Values estimated by a neural network for real and hypothetical materials (not simulated directly):

Within ML-r2SCAN+U, Ce7Ti2V7RuO27 [C2221] is found to have an effective mass (holes) of 13 m_e.
Na3TlF6 [P31c] was studied in ML-r2SCAN+rVV10, where its effective mass (holes) equals 14 m_e.